| Formula | Symmetry | Method | Result |
|---|---|---|---|
| Hf5CrSb3 | P63/mcm | ML-r2SCAN meta-GGA | interband ε2 (0.5 eV) 61 |
| interface of AlGaN (Al content 6.25%) with InAlN (In content 25%), pseudomorphic on In0.3125Al0.25Ga0.4375N(10−10) | - | ML-HSE06 + SOC | estimated second layer's gap 3.32 eV |
| TaNi2Rh | I4/mmm | ML-r2SCAN meta-GGA | Young's modulus 269 GPa |
| tetragonal NbRuPtGe | I-4m2, no. 119 | ML-r2SCAN meta-GGA | reflectance (650 nm) 53.7 % |